Approximate values: calculated results with some random noise added.

Q: What is the approximate r²SCAN+rVV10 work of interfacial separation for NbTe4 (110) grown on BAs (110) (remark: this method failed a lab check: work of separation)? A: 1.25 J m⁻².
Checked the approximate DFT-HSE06 partitioning energy (bulk Ge minus bulk Si) for Ga in place of Ge or Si at the interface of Ge on Si(110) (1.59×10¹⁴ per cm²) and got -0.57 eV.
Method: approximate DFT-r2SCAN; property: Qd; structure: migration of the Ta(Ti)–V(Ti) pair in hcp Ti; value: 3.1 eV.
According to approximate DFT-r2SCAN, the ΔE_seg (GaN bulk → interface) for P in place of N at the interface of AlN on GaN(0001) (0.71×10¹⁴ per cm²) equals about 0.0 eV.
The short answer is that the approximate r²SCAN (VASP, relaxed, k points: 3) change in electron Schottky barrier height for C replacing Ge on the amorphous side of the Ti0.50(Si,Ge)0.50/Si0.5Ge0.5 contact (site 24 of wide sample 6, 7-fold Ti coordination) is 0.20 eV.
Here the (2-/4-) transition level below the conduction band for substitutional carbon on the silicon site (CSi) in β-Si3N4 (remark: C_Si(-4) can rearrange into a lower defect; some electrons of C_Si(-4) may be the host's own; C_Si(-4) may not be converged) is given by approximate DFT-HSE06 as about -0.04 eV.
The short answer is that the approximate r²SCAN+rVV10 with HSE06 band edges conduction-band offset (SnS2 minus HfS2) for SnS2/HfS2 bilayer is about 0.13 eV.
The approximate DFT-r2SCAN value of the metastable (-/2-) double acceptor level above the valence band for N on O's site next to N on O's site in anatase TiO2 (I41/amd) (remark: a level of N_O–N_O may be missing) is about 0.76 eV.
The table lists the approximate DFT-HSE06 binding energy (Fermi level at the conduction band minimum, positive = bound) for As on Si's site next to interstitial Ni in diamond cubic Si (Fd-3m) (remark: As_Si–Ni_i(0) is lower with its parts further apart) as 0.39 eV.
The approximate r²SCAN+rVV10 with HSE06 band edges conduction-band offset (TeO2 minus YN) for P41212 TeO2(100) on Fm-3m YN(100) is 1.66 eV.
Note that the approximate HSE06 + SOC change in electron Schottky barrier height for Sn substituting for Si in plane 5 (site 1, 4 Si neighbors) at the a-Mo0.33Si0.67/Si interface, sample 2 is about 0.03 eV.
Approximate r²SCAN+rVV10 with HSE06 band edges predicts the conduction-band offset (GaSe minus ZnPS3) for GaSe on ZnPS3 to be -0.41 eV.
Note that the approximate HSE06 + SOC conduction-band offset (In0.8125Ga0.1875Sb minus Hg0.375Cd0.625Te) for the interface of Hg0.375Cd0.625Te with In0.8125Ga0.1875Sb, strained to InSb (110) (remark: a layer has next to no gap; this method failed a lab check: barrier for electrons) is about -0.11 eV.
[approximate DFT-HSE06] The binding energy (Fermi level at the conduction band minimum, positive = bound) for the tantalum–vacancy complex (TaW–VSe) in 2H-WSe2 (P6_3/mmc) is about -0.06 eV.
[approximate DFT-HSE06] The conduction-band offset (In0.5Ga0.5P minus GaAs) for the In0.5Ga0.5P/GaAs(001) interface is 0.02 eV.
